Estimates for ideal, clean interfaces

the NbSe2(0001) (P63/mmc)/CuBS2(110) (I-42d) interface was studied in ML-r²SCAN+rVV10 (remark: this method failed a lab check: work of separation), where its work of separation equals 0.3 J/m². Within ML-r²SCAN+rVV10, the Y2C3(100) (I-43d)/ZrS(001) (P4/nmm) interface is found to have a work of separation of 1.3 J/m².